Pt19Cu15Nb5Ti (space group P-3) was studied in ML-r2SCAN meta-GGA, where its Drude plasma frequency equals 2.73 eV.
Within ML-r2SCAN meta-GGA, PdNiW (space group Pmma) is found to have a Drude plasma frequency of 5.03 eV.